Estimates, from a fitted model

# ML-estimated polycrystalline Poisson's ratio; ML-estimated Debye characteristic temperature [K]; ML-estimated atomic volume Ω [Å³ per atom]
Zn4N is 0.31 290 14.24
Er2Si3Ru is 0.24 360 18.17
LiTmGe is 0.17 340 19.41
K0.95Na0.05N3 (#140) is 0.26 300 16.56
Rb3Zr3K5N is 0.31 120 49.7
Ti6Zn4SiP is 0.24 450 15.23
BaMo3Pt is 0.32 240 20.1
Rb0.64Cs1.36PdC2 is 0.33 170 28.4